K$_{8}$Eu$_{3}$Th$_{6}$CoO$_{21}$ (#148) by ML-hybrid DFT (HSE06) -> estimated band gap 0.47 eV
TiC(100)–ML h-BN interface by ML-r²SCAN+rVV10 -> unrelaxed work of separation 0.40 J/m²
solid solution of hafnium in copper at a temperature of 850 K by ML-DFT (r2SCAN) -> free energy of segregation to grain boundaries -0.82 eV
Nb-Ga-Ir-Au compound Nb$_{18}$Ga$_{9}$Ir$_{2}$Au (#12) by ML-DFT (r2SCAN) -> formation energy -0.39 eV per atom
amorphous Hf48Al46Zr6 oxynitride with 27% N by ML-r²SCAN+rVV10 (remark: a learned potential made the glass) -> density 6.99 g/cm³
yttrium indium nitride Y$_{4}$InN$_{5}$ (#156) by ML-DFT (PBEsol) -> bulk modulus 145 GPa
Ba$_{3}$Mg$_{9}$Te$_{2}$Se$_{10}$ (#9) by ML-r²SCAN+rVV10 (remark: without LO-TO splitting) -> highest zone-center phonon 348 cm⁻¹
Y$_{3}$ONTe$_{2}$ (#62), (1 1 1) facet, from the bulk band edges by ML-DFT (r2SCAN) -> ionization energy 4.58 eV